MnGaGe [I4/mmm, No. 139], (103) face
functional: ML-r²SCAN
surface energy σ: 0.94 J/m²

MnW7(P2O7)8 [P-1, No. 2], (110) face
functional: ML-r²SCAN+U
surface energy σ: 0.87 J/m²

YbCd [Pm-3m, No. 221], (111) face
functional: ML-r²SCAN
surface energy σ: 0.95 J/m²

YInO3 [Pnma], (103) surface
functional: ML-r²SCAN
surface energy σ: 1.40 J/m²

Rb2Cd2FCl5 [Pmc2_1, No. 26], (120) face
functional: ML-r²SCAN+rVV10
surface energy σ: 0.36 J/m²

RhPd2PtGe2 [Pmc2_1, No. 26], (100) face
functional: ML-r²SCAN
surface energy σ: 1.46 J/m²

Ge2Po2Se [R3m, No. 160], (11-20) face
functional: ML-r²SCAN+rVV10
surface energy σ: 0.42 J/m²

Y5Mg4Pt2 [Pbam], (211) surface
functional: ML-r²SCAN
surface energy σ: 1.08 J/m²